(10-2)-oriented Ca4ScMoO8 surface (space group P2/m), from the bulk band edges by ML-r2SCAN+U → IP 3.33 eV
(20-1)-oriented CaPt2NiO6 surface (space group P2/m) by ML-r2SCAN meta-GGA → IP 5.00 eV
Ba3Ra3Y4Te2O10 (space group P4/mmm) by ML-r2SCAN meta-GGA → formation energy -3.13 eV atom⁻¹
Ir4ZnAl3 (space group Pmmm) by ML-r2SCAN meta-GGA → estimated band-gap energy 0.00 eV
amorphous Si95Y3Al2 oxide by an ML model of a learned potential → density 2.25 g cm⁻³
SnSe2(0001)/CaSO4(001) junction by ML-r2SCAN+rVV10 (remark: this method failed a lab check) → work of interfacial separation 0.22 J m-2
CsCuF3 (space group P4/mbm) by ML-r2SCAN and HSE06 → low-frequency dielectric constant 6.6
fcc Al, isolated Ga solute atom by ML-r2SCAN meta-GGA → solution enthalpy referenced to the pure solute element 0.30 eV